Surrogate-model predictions

Formula  Symmetry  System  Theory  Remark  Result
baddeleyite (O2Zr)  -  nitrogen–indium defect pair (NO–InZr)  ML-predicted hybrid DFT (HSE06)  shallow levels aren't counted  (6+/4+) defect level above the top of the valence band 0.33 eV
C-type O3Sc2  -  vacancy–titanium defect pair (VO–TiSc)  estimated hybrid DFT (HSE06)  -  Eb (Ti_Sc^{-} + v_O^{0} -> (Ti_Sc-v_O)^{-}, positive = bound) 0.36 eV
tetragonal OSn  -  tellurium–silicon defect pair (TeO–SiSn)  estimated hybrid DFT (HSE06)  -  Eb (Si_Sn^{0} + Te_O^{0} + h⁺ -> (Si_Sn-Te_O)^{+}, positive = bound) 0.51 eV
hexagonal GaN  -  yttrium–carbon defect pair (YGa–CGa)  ML-estimated hybrid DFT (HSE06)  shallow levels aren't counted  (2+/+) defect level above the top of the valence band 0.35 eV
diamond-cubic C  -  gold–vacancy pair moving on the carbon sublattice, q = 0  surrogate DFT (r2SCAN)  -  migration barrier 8.55 eV
c-BN  -  molybdenum–manganese defect pair (MoB–MnB)  surrogate hybrid DFT (HSE06)  -  Eb (Mn_B^{+} + Mo_B^{2+} -> (Mn_B-Mo_B)^{3+}, positive = bound) 0.06 eV
beta-Ga2O3  C2/m  nickel–sulfur defect pair (Ni_i–S_O)  estimated hybrid DFT (HSE06)  -  Eb (S_O^{4+} + Ni_i^{2+} -> (S_O-Ni_i)^{6+}, positive = bound) -1.93 eV
bixbyite In2O3  -  beryllium–nitrogen defect pair (Be_i–N_O)  ML-estimated hybrid DFT (HSE06)  shallow levels aren't counted  (3+/+) defect level below the bottom of the conduction band 1.82 eV
3C-CSi  -  beryllium–rhenium defect pair (Be_i–Re_C)  ML-hybrid DFT (HSE06)  -  Eb (Re_C^{3+} + Be_i^{2+} -> (Re_C-Be_i)^{5+}, positive = bound) -1.85 eV
antiferrodistortive O3SrTi  -  silicon–magnesium defect pair (SiSr–MgTi)  ML-estimated hybrid DFT (HSE06)  shallow levels aren't counted  (0/2-) defect level below the bottom of the conduction band 0.28 eV
B1 MgO  -  fluorine–lithium defect pair (F_i–Li_Mg)  ML-hybrid DFT (HSE06)  -  Eb (neutral pair from neutral constituents, positive = bound) 1.6 eV
zinc-blende GaAs  F-43m  Sr on Ga's site next to interstitial K  ML-hybrid DFT (HSE06)  -  Eb (Fermi energy at the valence band edge, positive = bound) 0.36 eV